Machine-learning estimates, not calculations

crystal	symmetry	system	method	remark	result
hafnium(IV) oxide (HfO₂)	P2₁/c, #14	As interstitial migration, monoclinic, +1 charge state	surrogate r2SCAN	-	migration barrier 2.8 eV
anatase TiO2	I41/amd	Nb on Ti's site next to Ta on Ti's site	ML-predicted HSE06	-	E_b for neutral pair from neutral constituents (> 0 is attractive) -0.11 eV
rutile SnO2	P42/mnm	C on O's site next to Ga on Sn's site	ML-estimated HSE06	shallow levels aren't counted	E(+1/+3) - E_VBM 2.05 eV
2H-WSe2	P63/mmc	Hf on W's site next to a vacancy of W	surrogate HSE06	-	E_b for E_F = E_v + E_g/2 (> 0 is attractive) 0.71 eV
zinc-blende SiGe	F-43m	interstitial Cu next to interstitial Si, an ordered alloy	estimated HSE06	-	E_b for neutral pair from neutral constituents (> 0 is attractive) 0.96 eV
gallium mononitride (GaN)	-	S–F complex (S_N–Fᵢ)	surrogate HSE06	shallow levels aren't counted	E(0/+2) - E_VBM 0.26 eV
sinoite (disilicon dinitride oxide)	-	Cu–Y complex (Cu_Si–Y_Si)	ML-estimated HSE06	shallow levels aren't counted	E(-3/-2) - E_VBM 3.35 eV
aluminum(III) oxide (Al₂O₃)	C2/m, #12	N interstitial migration, θ-phase, +1 charge state	estimated r2SCAN	-	migration barrier 1.37 eV
germanium (Ge)	-	Si–K complex (Si_Ge–Kᵢ)	surrogate HSE06	-	E_b for neutral pair from neutral constituents (> 0 is attractive) 0.03 eV
carborundum (SiC)	F-43m, #216	Si-vacancy-assisted migration of Si-site Cu, 3C, +2 charge state	ML-HSE06	-	migration barrier 5.01 eV
β-trisilicon tetranitride	-	C–Te complex (C_Si–Te_N)	ML-estimated HSE06	shallow levels aren't counted	E(-1/0) - E_VBM 3.36 eV
monoclinic ZrO2	P21/c	Be on Zr's site next to Y on Zr's site	ML-HSE06	-	E_b for E_F = E_v + E_g/2 (> 0 is attractive) -0.05 eV
CuAu-I ordered InGaAs2	P-4m2	Be on Ga's site next to La on Ga's site, an ordered alloy	ML-HSE06	-	E_b for neutral pair from neutral constituents (> 0 is attractive) 0.2 eV
wurtzite beryllium monoxide	-	Co–F complex (Coᵢ–Fᵢ)	estimated HSE06	-	E_b for p-type limit, E_F = E_v (> 0 is attractive) -0.63 eV
rhombohedral LaAlO3	R-3c	Ca on La's site next to Ti on La's site	ML-predicted HSE06	shallow levels aren't counted	E(-1/0) - E_VBM 3.35 eV
ZnTe	F-43m	Nb migration by the vacancy mechanism, zinc-blende, on Zn's site, paired with a vacancy of Zn, charge +1	surrogate r2SCAN	-	migration barrier 1.59 eV
cubic yttrium sesquioxide	-	Nb–Ta complex (Nb_Y–Ta_Y)	ML-estimated HSE06	shallow levels aren't counted	E(0/+1) - E_VBM 4.8 eV
hexagonal germanium(IV) oxide	-	Be–C complex (Be_Ge–Cᵢ)	surrogate HSE06	-	E_b for (Be_Ge-Cᵢ) (q = +2) formed from Be_Ge (q = 0) + Cᵢ (q = +2) (> 0 is attractive) 2.98 eV
zirconium(III) nitride (ZrN)	Fm-3m, #225	N-vacancy-assisted migration of N-site Sc, rock-salt	estimated r2SCAN	-	migration barrier 3.69 eV
h-BN	-	zinc replacing boron adjacent to a vacancy on the boron sublattice	ML-HSE06	-	E_b for (Zn_B-Vac_B) (q = -4) formed from Zn_B (q = -1) + Vac_B (q = -3) (> 0 is attractive) -1.06 eV
lithium metatantalate (LiTaO₃)	R3c, #161	Pt interstitial migration, rhombohedral, +2 charge state	ML-estimated r2SCAN	-	migration barrier 2.11 eV
aluminium arsenide (AlAs)	-	Cd interstitial migration, +2 charge state	ML-predicted r2SCAN	-	migration barrier 0.6 eV
ordered Hf₀.₅Zr₀.₅O₂	Pc, #7	Na–Ta complex (Na_Hf–Ta_Hf), ordered arrangement of the alloy atoms	surrogate HSE06	shallow levels aren't counted	E_CBM - E(-2/0) 4.18 eV
carbon (C)	Fd-3m, #227	Cl–Mg complex (Cl_C–Mg_C)	ML-predicted HSE06	-	E_b for (Cl_C-Mg_C) (q = +2) formed from Cl_C (q = +2) + Mg_C (q = 0) (> 0 is attractive) 4.72 eV
zinc monoxide (ZnO)	-	Zn-vacancy-assisted migration of Zn-site Ti, -2 charge state	surrogate HSE06	-	migration barrier 1.4 eV
elemental silicon (Si)	-	Si-vacancy-assisted migration of Si-site Be, +2 charge state	ML-estimated HSE06	-	migration barrier 1.66 eV
aluminium nitride (AlN)	-	Mg–Nb complex (Mg_Al–Nb_Al)	ML-estimated HSE06	shallow levels aren't counted	E(-1/0) - E_VBM 4.41 eV
2H-moly disulfide	P6₃/mmc, #194	Sr–Zn complex (Sr_Mo–Zn_Mo)	ML-HSE06	shallow levels aren't counted	E(-2/-1) - E_VBM 0.72 eV
Cu2O	Pn-3m	Re on Cu's site next to interstitial Cl	estimated HSE06	shallow levels aren't counted	E(0/+1) - E_VBM 1.1 eV
ZrSiO4	I41/amd	As migration by the vacancy mechanism, zircon-type, on O's site, paired with a vacancy of O, charge -1	estimated r2SCAN	-	migration barrier 3.94 eV
zinc monoselenide (ZnSe)	-	Mn interstitial migration, neutral	ML-r2SCAN	-	migration barrier 0.48 eV
antiferrodistortive strontium titanium trioxide	-	Al–Hf complex (Al_Sr–Hf_Sr)	ML-HSE06	-	E_b for (Al_Sr-Hf_Sr) (q = +1) formed from Al_Sr (q = 0) + Hf_Sr (q = +1) (> 0 is attractive) 0.06 eV